Estimates from a network trained on simulations for real and hypothetical materials (not simulated directly):

Hf3SiO8 in I-42m, #121, (001) face, from the bulk band edges by ML-DFT (r2SCAN) → CBM depth below vacuum 3.05 eV
MgReO3 in R-3, #148, (01-12) face, from the bulk band edges by ML-hybrid DFT (HSE06) → CBM depth below vacuum 2.46 eV
Sc5TlS4O4 in P2, #3, (100) face, from the bulk band edges by ML-DFT (r2SCAN) → CBM depth below vacuum 2.77 eV
In2TiO5 in Pnma, #62, (101) face, from the bulk band edges by ML-DFT (r2SCAN) → CBM depth below vacuum 4.40 eV